Ca0.42Ni4Sb9.61Sn2.39 (Im-3, No. 204) has an ML-estimated transverse sound velocity of 2.38 km/s at room temperature.
material=Ti3Al0.7Ga0.3, property=ML-estimated Debye characteristic temperature, value=452 kelvins
In CdLi2O8S2 the ML-estimated thermal conductivity k is 4.0 W/(m K) at room temperature.
yeah B3O6Sb (C2, No. 5) has an ML-estimated high-frequency dielectric constant of 3.6
At room temperature, Cl2Gd has an ML-estimated shear modulus of 17 GPa.
ML-estimated energy gap of Ca0.75Sr0.25AgSb is 0.48 electronvolts at RT.
Room-temperature ML-estimated incompressibility of Ag7O: 120 GPa
"O2RbTl","ML-estimated forbidden gap","1.83 eV"
At ambient conditions the ML-estimated volume per atom of Co1.8Sn0.97In0.03 is 13.55 Å³.
Typical ML-estimated highest phonon frequency of Ag5Al2Ga3Se8Te2: 320 cm⁻¹
Does anyone have the ML-estimated band gap of CrEu3O9Te handy?
It's 2.67 electron-volts.
fwiw the ML-estimated isotropic shear modulus of V0.8H0.2C0.964 is 200 GPa
At room temperature, PtAg7 has an ML-estimated formation enthalpy per atom of 0.00 eV/atom.
IIRC the ML-estimated volume modulus of Cu13O2 [R-3m] is around 140 GPa.
Chapter 3 focuses on AgBeFe3O8Sr2, with an ML-estimated refractive index of 2.29.
Short answer: ML-estimated elastic constant c33 of Ag3Hf7Ni3 is 208 GPa.